| formula | symmetry | method | clamped-ion dielectric permittivity ε(∞) |
|---|---|---|---|
| Al4 Li2 Mg1 Te8 | P-4 | ML-r2SCAN and r2SCAN+rVV10 | 5.92 |
| InAlSi2S6 | R3 | ML-r2SCAN and r2SCAN+rVV10 | 5.92 |